This document contains no calculations or measurements, only machine-learned estimates of what each named method would give. Some random noise has been added.

Property: total binding energy (fully separated minus clustered, neutral charge states throughout); system: the C2Al2V complex in Ge; estimated HSE06 value: about 0.9 eV.
The estimated HSE06 number for the interstitial detachment energy (cost of moving the added interstitial far from the cluster, all species neutral) of one S atom in an interstitial position attached to a cluster of one Sn substituted next to a vacancy in diamond-cubic Ge is 2.9 eV.
Estimated r2SCAN+rVV10 work of separation (relaxed, with the impurity staying on whichever surface gives the lower energy) for Ti-ended Ti5Si3(10-11) coated with Pb(111), with 4.9e14 atoms/cm² of F at the boundary (remark: this method has passed no lab check, and failed one on pairs that react): about 0.68 J/m².
Going by estimated HSE06, the complex binding energy for neutral pair from neutral constituents (> 0 is attractive) for Re on Si's site next to S on Si's site in diamond cubic Si (Fd-3m) should be 1.58 eV.
Applied to the complex formed by a Nb interstitial defect and Hf replacing B (Nb_i–Hf_B) in cubic BAs, estimated HSE06 gives the binding energy (positive if they attract) (between neutral defects) as about 2.0 eV.
Checked the estimated r2SCAN+rVV10 interfacial work of separation for the Ce(001)-on-TaSi2(10-11) interface carrying 1.1e15 atoms/cm² of B (remark: this method has passed no lab check, and failed one on pairs that react) and got 3.02 J/m².
Entry for a film of Sn(100) on Mo-ended Mo2B(001) with S at a dose of 2.2e14 cm^-2 at the interface (remark: not checked against measurements): estimated r2SCAN relaxed adhesion energy (work per area to split the interface, minimized over which surface keeps the impurity) = about 1.61 J/m².
For a system consisting of a Ca_Si-Y_Si pair in diamond cubic Si (Fd-3m, #227), the estimated HSE06 binding energy of the complex for neutral defects (positive if bound) is 2.3 eV.
The estimated r2SCAN number for the relaxed work of separation (cost per unit area of detaching the film, with the impurity on the more favourable face) of the Cd(0001)-on-CoSi(110) interface carrying H impurities at 4.9e14 cm⁻² (remark: not checked against measurements) is 0.84 J/m².
